Neural-network predictions for possibly hypothetical materials (not calculations)

| crystal | space group | method | result |
|---|---|---|---|
| BaAgGeTe3 | Pc | ML-r2SCAN+rVV10 | mean lattice thermal conductivity with one isotope of each element at 300 K by the Boltzmann equation in r2SCAN 0.36 W/(m K) |
| MoMg7As16 | P-3m1 | ML-r2SCAN | bulk modulus 57 GPa |